Approximate values: calculated results with some random noise added.

This section concerns the Li–Na complex (Li_Mg–Na_Mg) in periclase (MgO), whose minimum computed energy of the pair at 4.21 Å relative to the pair at its shortest separation (total charge -2) in approximate DFT (r2SCAN) is about -0.1 eV.
The approximate r2SCAN+rVV10 with HSE06 band edges band offset CBM(Mo₀.₅W₀.₅Te₂) − CBM(ZrS₂) for Mo0.5W0.5Te2 on ZrS2 (remark: unreliable, as it has next to no gap) is 1.27 eV.
What does approximate hybrid DFT (HSE06) give for the (−2/−1) level's depth below the conduction band minimum of the Zr–vacancy complex (Zr_Al–V_Al) in wurtzite AlN (P6₃mc)? 3.8 eV.
The entry for GaSe on MoSe2 (remark: this method failed a lab check: barrier for holes) records the approximate r2SCAN+rVV10 with HSE06 band edges band offset VBM(MoSe₂) − VBM(GaSe) as about 0.24 eV.
Applied to the F–Zn complex (F_O–Zn_Sn) in rutile O₂Sn, approximate hybrid DFT (HSE06) gives the E_bind (neutral pair from neutral constituents, > 0 is attractive) as about 2.67 eV.
Using approximate DFT (r2SCAN), we find that the (0/+1) level relative to the valence band maximum for a B vacancy (V_B) in cubic AsB (remark: at or just beyond a band edge in HSE06) is -0.33 eV.
In the approximate hybrid DFT (HSE06) description of Cu as an interstitial at the interface of In0.5Al0.5As on In0.5Ga0.5As(001) (1.44×10¹⁴ per cm²), the energy of segregation to the interface from within In₀.₅Al₀.₅As is about -0.04 eV.
For a system consisting of Bi_As or Bi_P at the In₀.₅Ga₀.₅As/InP(001) interface (1.43×10¹⁴/cm²), the approximate hybrid DFT (HSE06) energy of segregation to the interface from within InP is -0.1 eV.
Q: What is the approximate r2SCAN+rVV10 with HSE06 band edges band offset CBM(CH) − CBM(GaGeTe) for CH on GaGeTe? A: about 2.8 eV.
For a Σ11(113) grain boundary in Cu with O in hole 1, in a 3-fold cell, the approximate LDA (Quantum ESPRESSO, on a learned potential's structure) energy of segregation per defect is -0.8 eV.
Q: What is the approximate DFT (r2SCAN) band alignment shift δ(E_Ge − E_Si) for tin occupying Ge or Si lattice sites at the interface of germanium on (110)-oriented silicon (1.59×10¹⁴/cm²)? A: about -0.01 eV.
The approximate PBE0 prediction for the (+6/+7) level relative to the valence band maximum of the N–vacancy complex (N_O–V_O) in GaInO₄Zn (P2/m, compositionally ordered alloy) (remark: the host may rearrange around N_O–v_O(+7); N_O–v_O(+7) may not be converged; N_O–v_O(+6) may not be converged) is about 0.54 eV.
In this work, the band offset VBM(AlP₀.₁₂₅Sb₀.₈₇₅) − VBM(Zn₀.₈₇₅Mg₀.₁₂₅Te) for the AlPSb (87.5% Sb)–ZnMgTe (87.5% Zn) heterointerface on a (110) InAs substrate at the approximate HSE06 + SOC level is about 0.67 eV.
Using approximate PBE0, we find that the (−1/0) level relative to the valence band maximum for the F–vacancy complex (F_O–V_Be) in alpha-BeO is 2.2 eV.
Applied to H interstitial migration in wurtzite BeO (P6₃mc, q=-1), approximate DFT (r2SCAN) gives the migration barrier within the (0 0 1) plane as 1.33 eV.
For the S–S complex (S_C–S_C) in C (Fd3̄m), the approximate hybrid DFT (HSE06) E_bind (neutral pair from neutral constituents, > 0 is attractive) is 1.93 eV.
The approximate DFT (r2SCAN) number for the ΔG_seg (bulk → GB) of Cd-doped hcp-Co at 400 K is -0.30 eV.
Approximate hybrid DFT (HSE06) predicts the E_bind (neutral pair from neutral constituents, > 0 is attractive) for the La–H complex (La_Sr–Hᵢ) in antiferrodistortive O₃SrTi (remark: sensitive to the host's soft mode; the perfect host can distort, which the reference lacks) to be about -0.08 eV.
